Estimates for ideal, clean interfaces

When the Pm-3m CuAu3(100)/F-43m InP(110) interface is calculated with surrogate r2SCAN+rVV10 (remark: this method failed a lab check: work of separation), the W_sep is 1.7 J/m^2.
When a film of Fe(110) on ZrO2(001) (tetragonal zirconia type) is calculated with surrogate r2SCAN+rVV10 (remark: this method failed a lab check: a work of adhesion's change between two substrates), the W_sep is 1.8 J/m^2.
When the P-42_1c Pd4Se(100)/Pm-3m TbZn(110) interface is calculated with surrogate r2SCAN+rVV10, the W_sep is 3.7 J/m^2.
When the Pm-3m BaNbO3(110)/Pm-3m NbIr3(110) interface is calculated with surrogate r2SCAN+rVV10, the W_sep is 2.9 J/m^2.
We ran surrogate r2SCAN+rVV10 on the Fm-3m Ir(111)/Imm2 Cu2GeTe3(010) interface and found that its W_sep is 2.2 J/m^2.
We ran surrogate r2SCAN+rVV10 on the P6_3/mmc Ru(0001)/Cmcm FeAl6(001) interface and found that its W_sep is 4.6 J/m^2.
When the Pnma PtSi(011)/Im-3m Fe(100) interface is calculated with surrogate r2SCAN+rVV10, the W_sep is 3.5 J/m^2.
When the Pm-3n Nb3Au(100)/Pm-3m Cu3Au(100) interface is calculated with surrogate r2SCAN+rVV10, the W_sep is 4 J/m^2.
We ran surrogate r2SCAN+rVV10 on the Fm-3m SrS(100)/P6_3mc BeO(10-10) interface and found that its W_sep is 1.1 J/m^2.
We ran surrogate r2SCAN+rVV10 on the P4/nmm SnO(001)/Fm-3m MgO(100) interface and found that its W_sep is 0.3 J/m^2.
When the P6_3/mmc LaSeF(10-12)/R-3m Sb2Te3(0001) interface is calculated with surrogate r2SCAN+rVV10, the W_sep is 0.4 J/m^2.
When the I-42d SiO2(100)/F-43m CdSe(110) interface is calculated with surrogate r2SCAN+rVV10, the W_sep is 1.1 J/m^2.
We ran surrogate r2SCAN+rVV10 on Pm-3m BaNbO3(100) on Cmcm ZrSi(111) and found that its W_sep is 1.8 J/m^2.
When P42/mnm TaO2(110) on Pbca ZnAs(001) is calculated with surrogate r2SCAN+rVV10 (remark: this method failed a lab check: work of separation), the W_sep is 0.8 J/m^2.
We ran surrogate r2SCAN+rVV10 on the P2_1/m HfSe3(10-1)/Fm-3m ZrO2(110) interface and found that its W_sep is 0.9 J/m^2.
When the P-6m2 TaN(10-10)/C2/m Ga2O3(100) interface is calculated with surrogate r2SCAN+rVV10 (remark: this method failed a lab check: work of separation), the W_sep is 2.3 J/m^2.